crystal & space group & case & theory & remark & result \\
\hline
ordered Ba0.1875Sr1.3125Ca0.5Si(121) surface & Ibam & from the bulk band edges & ML-DFT (r2SCAN) & - & VBM depth below vacuum 2.31 eV \\
Mo3Ga on CdS(10-10) & - & - & ML-DFT (r2SCAN) & - & interfacial energy σ 1.32 J/m² \\
P63/mmc Sm(0001) on P63mc GaN(10-10), fit 3 & - & - & ML-r2SCAN+rVV10 with HSE06 band edges & this method failed a lab check; 4f levels left out & barrier height Φ_Bn 0.89 eV \\
bilayer In2SeS2 & - & - & ML-r2SCAN+rVV10 & this method failed a lab check & ideal work of separation 0.284 J/m² \\
Li14In7As2Pd3Rh7O36 & P2_1 & - & ML-DFT (r2SCAN) & without LO-TO splitting & highest optical phonon frequency at Γ 707 cm⁻¹ \\
Si24B9Os23Ru & P-6m2 & - & ML-r2SCAN, quasi-harmonic to first order & - & mean linear thermal expansion coefficient at room temperature from r2SCAN 5.3 ppm/°C \\
amorphous C36Si41B15N8 at 2.850 g/cm³ & - & - & ML-DFT (r2SCAN) & a learned potential made the glass & DC dielectric constant 13.3 \\
Nb3Ir on AlN(0001) & - & - & ML-DFT (r2SCAN) & - & interfacial energy σ 2.45 J/m² \\
Mo8Ta & I4/mmm & - & ML-DFT (r2SCAN) & - & ΔH_f -0.05 eV atom⁻¹ \\
hexagonal BN (0001)/Ag2BaSnSe4 (100) heterostructure, fit 2 & - & - & ML-r2SCAN+rVV10 with HSE06 band edges & - & hole barrier from BN into Ag2BaSnSe4 -1.70 eV \\
Nb7Ga8SbO32 & Cm & - & ML-DFT (r2SCAN) & - & electron band mass 3.0 m₀ \\
Ta2Ni (211)/Pb2O3 (10-1) interface & - & - & ML-r2SCAN+rVV10 with HSE06 band edges & this method failed a lab check & barrier height Φ_Bn 0.21 eV \\
LaGaxSc1−xO3 (x = 0.75)/BaHfxTi1−xO3 (x = 0.5) interface, strained to SrSnO3 (001) & - & - & an ML model of a dielectric-dependent hybrid with spin–orbit coupling & this method failed a lab check & hole barrier from LaGa0.75Sc0.25O3 into BaHf0.5Ti0.5O3 0.10 eV \\
single-layer PdS2 supported on IrTe2 & - & - & ML-r2SCAN+rVV10 & - & unrelaxed W_sep 0.31 J/m² \\
Rb2MgZn2S4 & C2/m & Zn migration by the vacancy mechanism, charge: 2, path: the easiest & ML-r2SCAN on a learned potential's paths & - & migration energy ΔE_m 0.99 eV \\
In3S4 & C2/m & at 300 K & ML-DFT (r2SCAN) & - & κ_lat without phonon-isotope scattering 1.05 W/m-K \\